# Properties predicted by machine learning for materials that may not exist

LiIn4AlS8 [F-43m] (at 300 K) was studied in ML-r2SCAN+rVV10, where its lattice contribution to thermal conductivity in the isotopically pure limit equals 4.9 W/(m K).
monoclinic CdMg2S3 [Cc, #9] (at 300 kelvin) was studied in ML-r2SCAN+rVV10, where its lattice contribution to thermal conductivity in the isotopically pure limit equals 7.5 W/(m K).
Within ML-r2SCAN+rVV10, tetragonal Al2SbSe4 [P4/nnc, #126] is found to have an average LTC at 300 K excluding isotope scattering, from r2SCAN Boltzmann transport calculations of 3.10 W/(m K).
tetragonal Cd2MgSe4Zn [I-4, #82] (at 300 kelvin) was studied in ML-r2SCAN+rVV10, where its lattice contribution to thermal conductivity in the isotopically pure limit equals 5.2 W/(m K).